Machine-learning estimates, not calculations

Task: estimate the ML-HSE06 result for As on Si's site next to Nb on Si's site in α-quartz SiO2 in P3221.
Answer: binding energy of the complex for neutral defects (energy cost of separating the pair) 2.48 eV

Q: What does ML-estimated HSE06 give for the Y-K pair (Y_Zr–K_i) in monoclinic ordered Hf0.5Zr0.5O2 in Pc (an ordered alloy) (remark: shallow levels aren't counted)?
A: The (0/-2) defect level above the top of the valence band is 5.41 eV.

Task: estimate the ML-HSE06 result for the Sn-vacancy pair (Sn_Si–V_O) in zircon-type HfSiO4.
Answer: binding energy of the complex for Sn_Si⁰ + V_O⁰ ⇌ (Sn_Si-V_O)⁰ (energy cost of separating the pair) 2.03 eV

Task: estimate the ML-predicted r²SCAN result for diffusion of interstitial Be in cubic BAs in F-43m (zinc-blende, neutral charge state).
Answer: migration barrier 1.02 eV

Task: estimate the ML-predicted HSE06 result for the Ni-Na pair (Ni_Al–Na_i) in α-Al2O3 (remark: shallow levels aren't counted).
Answer: (+2/+1) defect level below the bottom of the conduction band 7.53 eV

Q: What does ML-predicted r²SCAN give for diffusion of Si-site Cr via Si vacancies in cubic SiC in F-43m (3C, 1+ charge state)?
A: The migration barrier is 5.6 eV.

Task: estimate the estimated HSE06 result for the Be-Mn pair (Be_Zn–Mn_i) in zinc blende ZnS in F-43m.
Answer: binding energy of the complex for Be_Zn⁰ + Mn_i⁺² ⇌ (Be_Zn-Mn_i)⁺² (energy cost of separating the pair) 0.46 eV

Task: estimate the surrogate HSE06 result for I on N's site next to Zn on Si's site in β-Si3N4 in P63/m.
Answer: binding energy of the complex for I_N⁰ + Zn_Si⁻² ⇌ (I_N-Zn_Si)⁻² (energy cost of separating the pair) 1 eV

Q: What does ML-predicted HSE06 give for Be on Zr's site next to C on O's site in monoclinic ZrO2 in P21/c?
A: The binding energy of the complex for Be_Zr⁻² + C_O⁺⁶ ⇌ (Be_Zr-C_O)⁺⁴ (energy cost of separating the pair) is 4.65 eV.

Q: What does ML-estimated HSE06 give for the S-Cr pair (S_O–Cr_i) in rhombohedral perovskite LaAlO3?
A: The binding energy of the complex for S_O⁰ + Cr_i⁺¹ ⇌ (S_O-Cr_i)⁺¹ (energy cost of separating the pair) is 0.36 eV.

Task: estimate the ML-estimated HSE06 result for a pair made of Zn-site Hf and Zn-site B in zinc blende ZnTe (remark: shallow levels aren't counted).
Answer: (+3/+1) defect level above the top of the valence band 1.12 eV

Task: estimate the surrogate HSE06 result for the Zr-vacancy pair (Zr_In–V_P) in zinc blende InP.
Answer: binding energy of the complex for Zr_In⁺¹ + V_P⁻¹ + e⁻ ⇌ (Zr_In-V_P)⁻¹ (energy cost of separating the pair) 0.47 eV